These calculated values have been blurred a little, so none is exact

[approximate HSE] monoclinic HfO2 (P21/c), Al on Hf's site next to Ta on Hf's site: binding energy (positive if they attract) (Al_Hf(-1) + Ta_Hf(+1) → Al_Hf–Ta_Hf(0)) = 0.91 eV
[approximate HSE] 4H-CSi, C(Si)-C(Si): transition level above valence band (+1/0) = 0.26 eV
[approximate HSE] sapphire (Al2O3), C(O)-Ga(Al): binding energy (positive if they attract) (C_O(-2) + Ga_Al(0) → C_O–Ga_Al(-2)) = 0.97 eV
[approximate HSE] wurtzite GaN (P6_3mc), Mn(Ga)-O(N): binding energy (positive if they attract) (Mn_Ga(+1) + O_N(+1) → Mn_Ga–O_N(+2)) = -0.23 eV